Surrogate-model predictions

crystal  method  remark  work of separation [J/m²]
I4/mcm Mo5Ge3(101) on Fm-3m Ag(110)  estimated r2SCAN+rVV10  -  2.2
P6322 Ni3N(10-11) on Pm-3m YAg(111)  estimated r2SCAN+rVV10  -  4.03
monoclinic MoO<sub>2</sub>(100) on top of antifluorite K<sub>2</sub>Te(111)  estimated r2SCAN+rVV10  this method failed a lab check: work of separation  0.61
cubic SrMg(110) on top of CsCl-type YAg(100)  estimated r2SCAN+rVV10  -  1.7
orthorhombic Na<sub>2</sub>PtO<sub>2</sub>(011) on top of tetragonal SnO<sub>2</sub>(110)  estimated r2SCAN+rVV10  -  0.97
cubic Ge(110) on top of trigonal HfS<sub>2</sub>(0001)  estimated r2SCAN+rVV10  -  0.28
W5Si3-type V<sub>5</sub>Si<sub>3</sub>(101) on top of rhombohedral RhF<sub>3</sub>(01-12)  estimated r2SCAN+rVV10  this method failed a lab check: work of separation  3.31
P6/mmm NbB2(11-20) on Pnma BaH2(001)  estimated r2SCAN+rVV10  this method failed a lab check: work of separation  1.33
hexagonal Be(10-11) on top of hexagonal PtSb(10-11)  estimated r2SCAN+rVV10  -  3.06
Im-3m W(111) on Fm-3m ZrN(100)  estimated r2SCAN+rVV10  -  2.99
NaCl-type InTe(100) on top of cubic Laves phase YRh<sub>2</sub>(100)  estimated r2SCAN+rVV10  -  2.28
Im-3m Nb(110) on F-43m BeS(111)B  estimated r2SCAN+rVV10  this method failed a lab check: work of separation  1.65
B35 CoSn(10-10) on top of cubic Sr<sub>3</sub>SnO(100)  estimated r2SCAN+rVV10  -  1.75
trigonal Zr<sub>5</sub>Te<sub>6</sub>(10-10) on top of ζ-Fe2N-type W<sub>2</sub>C(101)  estimated r2SCAN+rVV10  -  2.78
hexagonal Ta<sub>4</sub>AlC<sub>3</sub>(0001) on top of B2 NdCd(111)  estimated r2SCAN+rVV10  -  3.14
R-3m Bi2Te2S(0001) on P-3m1 MgBr2(0001)  estimated r2SCAN+rVV10  -  0.18